Output of a DFT surrogate for known or invented materials (not calculations).

Ba₂AmAs₄P₂O₁₂ (No. 148) by ML-r2SCAN => effective mass of electrons 1.91 m_e
Ba₃Bi₆MgSe₁₃ (No. 11) by ML-r²SCAN+rVV10 => effective mass of electrons 0.30 m_e
H₃₃C₁₆N₂ClO₉ (No. 8) by ML-r²SCAN+rVV10 => effective mass of electrons 9.6 m_e
Rb₆NiI₈ (No. 225) by ML-r²SCAN+U => effective mass of electrons 7.2 m_e
ordered Cs₁.₅K₁.₅BiN₂O₄ (No. 11) by ML-r²SCAN+rVV10 => effective mass of electrons 2.12 m_e
Ga₁₅Sn₈IrO₃₂ (No. 1) by ML-r2SCAN => effective mass of electrons 1.02 m_e
Cs₂AgF₅ (No. 123) by ML-r2SCAN => effective mass of electrons 1.42 m_e
Tl₂YPoI₄ (No. 83) by ML-r²SCAN+rVV10 => effective mass of electrons 0.59 m_e
LiBaScF6 (P-31c) by ML-r2SCAN => effective mass of electrons 16.8 m_e
CaIrPdO₆ (No. 15) by ML-r2SCAN => effective mass of electrons 6.1 m_e
C₄H₇AsO₂S₂ (No. 43) by ML-r²SCAN, without spin-orbit coupling, over all directions => effective mass of electrons 3.0 m_e
CuScSnS₃ (No. 62) by ML-r2SCAN => effective mass of electrons 0.90 m_e
Cs₂OsBr₂Cl₄ (No. 139) by ML-r²SCAN+rVV10 => effective mass of electrons 11.3 m_e
K2Pb2Ge2O7 (P-3) by ML-r2SCAN => effective mass of electrons 0.62 m_e
CaB₂Mo₃O₁₃ (No. 62) by ML-r2SCAN => effective mass of electrons 6.3 m_e
Y₂ZnO₄ (No. 227) by ML-r²SCAN+rVV10 => effective mass of electrons 0.41 m_e
In₃CePu₂Se₆ (No. 12) by ML-r²SCAN+rVV10 => effective mass of electrons 17.7 m_e
ordered Mg₁.₅Hg₄.₅Sb₅Br₇ (No. 12) by ML-r²SCAN+rVV10 => effective mass of electrons 0.35 m_e
Co₅Cu₃BiO₁₃ (No. 204) by ML-r²SCAN+U => effective mass of electrons 1.88 m_e
Na₃NpS₄ (No. 13) by ML-r²SCAN+rVV10 => effective mass of electrons 8.2 m_e
CaIn₂F₆ (No. 15) by ML-r2SCAN => effective mass of electrons 0.94 m_e
Cs2KInO3 (C2/m) by ML-r²SCAN+rVV10 => effective mass of electrons 0.40 m_e
Bi₂MnSnO₆ (No. 146) by ML-r²SCAN+U => effective mass of electrons 0.91 m_e
Sc₂Sn₂O₇ (No. 12) by ML-r2SCAN => effective mass of electrons 0.47 m_e
Pb₂NdPm₃O₈ (No. 224) by ML-r2SCAN => effective mass of electrons 0.60 m_e
CsCaAsO₄ (No. 11) by ML-r2SCAN => effective mass of electrons 0.50 m_e
Rb5OBr2Cl (Immm) by ML-r²SCAN+rVV10 => effective mass of electrons 0.43 m_e
K₂PbSnIBrCl₄ (No. 2) by ML-r²SCAN+rVV10 => effective mass of electrons 0.44 m_e
NaCaTa₂O₆(OH) (No. 9) by ML-r2SCAN => effective mass of electrons 0.81 m_e
TeTl₂F₈ (No. 14) by ML-r2SCAN => effective mass of electrons 1.17 m_e
Ga₄CO₇ (No. 25) by ML-r2SCAN => effective mass of electrons 0.49 m_e
K₃Ta₃O₆(BO₃)₂ (No. 157) by ML-r2SCAN => effective mass of electrons 0.67 m_e